Machine-learning estimates, not calculations

Fm-3m Cu(100) on Pmmn Cu3Al(001)
functional: surrogate r2SCAN+rVV10
work of separation per unit area: 3.27 J/m²

orthorhombic Fe₃Al₂Si₄(010) grown on cubic Ta₃Al₂C(110)
functional: surrogate r2SCAN+rVV10
work of separation per unit area: 3.72 J/m²

bcc chromium(110) grown on tetragonal ditungsten boride (211)
functional: surrogate r2SCAN+rVV10
work of separation per unit area: 4.83 J/m²

orthorhombic Pd₇Se₄(110) grown on hexagonal zirconium diboride (0001)
functional: surrogate r2SCAN+rVV10
work of separation per unit area: 4.32 J/m²

C-ended Ti₃AlC(111)/iron(110) interface
functional: surrogate r2SCAN+rVV10
remark: this method has passed no lab check, and failed one on pairs that react
interface separation energy: 4.77 J/m²

P63/mmc Hf(0001) on Pm-3m Rb3AuO(100)
functional: surrogate r2SCAN+rVV10
remark: this method failed a lab check: work of separation
work of separation per unit area: 1.15 J/m²

Fm-3m ThGe(100) on Ibam SiSe2(010)
functional: surrogate r2SCAN+rVV10
remark: this method failed a lab check: work of separation
work of separation per unit area: 0.53 J/m²

cubic HoTl(100) grown on trirutile magnesium antimonate (001)
functional: surrogate r2SCAN+rVV10
remark: this method failed a lab check: work of separation
work of separation per unit area: 5.32 J/m²

Hf-ended strontium hafnate (010)/rhodium(111) interface
functional: surrogate r2SCAN+rVV10
remark: this method failed a lab check: a work of adhesion's change between two substrates
interface separation energy: 1.67 J/m²

orthorhombic AlGaN₂(010) [wurtzite (10-10)] grown on orthorhombic K₂PtS₂(011)
functional: surrogate r2SCAN+rVV10
work of separation per unit area: 0.61 J/m²

orthorhombic barium titanate (100) grown on cubic germanium telluride (100)
functional: surrogate r2SCAN+rVV10
work of separation per unit area: 0.91 J/m²

cubic zinc aluminate (100) grown on rhombohedral sodium lutetium sulfide (10-14)
functional: surrogate r2SCAN+rVV10
work of separation per unit area: 1.58 J/m²

marcasite-type copper diselenide (101) grown on fcc gold(111)
functional: surrogate r2SCAN+rVV10
work of separation per unit area: 1 J/m²

cubic ruthenium aluminide (100) grown on orthorhombic potassium peroxide (010)
functional: surrogate r2SCAN+rVV10
remark: this method failed a lab check: work of separation
work of separation per unit area: 1.43 J/m²

tungsten monoboride (112)/molybdenum(110) interface
functional: surrogate r2SCAN+rVV10
remark: this method has passed no lab check, and failed one on pairs that react
interface separation energy: 5.01 J/m²

bcc niobium(110) grown on tetragonal molybdenum disilicide (101)
functional: surrogate r2SCAN+rVV10
work of separation per unit area: 4.28 J/m²

orthorhombic BaPd(010) grown on cubic Sc₄C₃(100)
functional: surrogate r2SCAN+rVV10
remark: this method failed a lab check: work of separation
work of separation per unit area: 1.03 J/m²

Fm-3m HfN(100) on R-3m Bi2Te3(0001)
functional: surrogate r2SCAN+rVV10
remark: this method failed a lab check: work of separation
work of separation per unit area: 1.03 J/m²

F-43m ThNiSn(110) on Pnma PbBr2(101)
functional: surrogate r2SCAN+rVV10
work of separation per unit area: 1.27 J/m²

R-3m RbTmO2(0001) on P-3m1 CaMg2As2(0001)
functional: surrogate r2SCAN+rVV10
work of separation per unit area: 0.26 J/m²

cubic LaMg₂(100) grown on tetragonal trinickel phosphide (110)
functional: surrogate r2SCAN+rVV10
work of separation per unit area: 2.61 J/m²

perovskite neodymium scandate (101) grown on spinel zinc chromite (100)
functional: surrogate r2SCAN+rVV10
work of separation per unit area: 2.69 J/m²

rhombohedral gallium oxide (10-11) grown on hexagonal zinc oxide (10-10)
functional: surrogate r2SCAN+rVV10
work of separation per unit area: 1.78 J/m²

hexagonal tungsten disulfide (0001) grown on cubic iron monosilicide (110)
functional: surrogate r2SCAN+rVV10
work of separation per unit area: 0.4 J/m²